- Al₆AsP₅ (C2, No. 5): ML-r²SCAN bulk modulus B0 87 GPa